# Surrogate-model predictions for known or invented materials (not calculations)

We ran ML-r2SCAN+rVV10 on C12H38CaN16O12 (P-1) and found that its estimated electronic band gap is 4.47 eV.

We ran ML-r2SCAN on a learned potential's paths on calcium hopping between interstitial positions in Mo7Ca2O16 (R-3) (ion charge: 2, path: the easiest) and found that its E_mig is 1.26 eV.

When an isolated Ga solute atom in tantalum (Im-3m) is calculated with ML-r2SCAN, the ΔH_sol (elemental solute reference) is -0.40 eV.

We ran ML-r2SCAN on AuIrBa2Ge (P4/nmm) and found that its shear modulus G is 17.1 GPa.

We ran ML-r2SCAN on Na5Tm4Si4O16Cl (I-4) and found that its ε_s is 11.2.

When W2MoAg6Ca3S12 (Pnma) is calculated with ML-r2SCANh, the high-frequency dielectric constant ε_∞ is 6.34.

We ran ML-r2SCAN+rVV10 on monolayer WS2 on Tl(10-10) and found that its rigid work of separation is 0.40 J m-2.

When Zn6Cu6Ca (Immm) is calculated with ML-r2SCAN, the plasma energy is 5.81 eV.